Estimates for ideal, clean interfaces

formula & functional & remark & result \\
\hline
film of RuAl(110) on rock salt-type CaO(110) & ML-predicted r²SCAN+rVV10 & this method failed a lab check: a work of adhesion's change between two substrates & ideal work of separation (W_sep) 1.6 J/m² \\
film of Cu(111) on B-terminated CuAl2-type W2B(001) & ML-predicted r²SCAN+rVV10 & this method has passed no lab check, and failed one on pairs that react & ideal work of separation (W_sep) 3.5 J/m² \\
hexagonal Lu(0001)/cubic AlSb(110) & ML-predicted r²SCAN+rVV10 & this method failed a lab check: work of separation & separation work 2.1 J/m² \\
orthorhombic VB(010)/orthorhombic TiGe2(001) & ML-predicted r²SCAN+rVV10 & - & separation work 4.2 J/m² \\